Calculated results with some random noise added

According to approximate HSE06, C substituting for O next to Ta replacing a Hf atom in monoclinic HfO2 (remark: the host may rearrange around C_O–Ta_Hf(+5); C_O–Ta_Hf(+5) may not be converged) has a E(+5/+4) − E_VBM of 2.75 eV.